compound	space group	case	method	remark	result
RhSn₂/AlN(000-1) stack	-	-	ML-r2SCAN with HSE06 band edges	this method failed a lab check	electron injection barrier 3.3 eV
AgMnSe2	P3m1	-	ML-r2SCAN+rVV10	-	E_f -0.5 eV per atom
Fd-3m ZrW₂(100)/Pa-3 PdAs₂(100) junction	-	-	ML-r2SCAN+rVV10	this method failed a lab check	W_sep 3.9 J m⁻²
interface of MgS with In₀.₄₃₇₅Al₀.₄₃₇₅Ga₀.₁₂₅P on GaAs(110)	-	-	ML-HSE06+SOC	this method failed a lab check	valence band offset E_v(MgS) − E_v(In₀.₄₃₇₅Al₀.₄₃₇₅Ga₀.₁₂₅P) -2.0 eV
RhPb on AlSb(001)	-	-	ML-r²SCAN	-	interfacial energy γ 0.1 J m⁻²
monolayer PbI₂ on a graphite electrode	-	-	ML-r2SCAN+rVV10	-	unrelaxed separation energy per unit area 0.2 J m⁻²
Ba₃OSi(1 1 0) surface	#221	-	ML-r2SCAN+rVV10	-	surface energy per unit area 0.6 J m⁻²
R3m GeTe(11-20)/Fd-3m C(110) heterointerface, lattice match 3	-	-	ML-r2SCAN+rVV10 with HSE06 band edges	-	valence band offset E_v(GeTe) − E_v(C) 1.1 eV
amorphous Ge21Sb15Si11Se34Te19	-	-	ML-r2SCAN+D3	a learned potential made the glass	E_form -0.1 eV per atom
Br₈Rb₂SbTl	#4	-	ML-r²SCAN	-	bulk modulus B 10 GPa
LaN₂Ta	#62	neutral N vacancy, in the nitrogen-rich limit	ML-r²SCAN	-	formation energy 3.4 eV
film of Tc₃Ru on a-ZrO₂	-	-	ML-r²SCAN	a learned potential made the glass; this method failed a lab check	effective metal work function 4.3 eV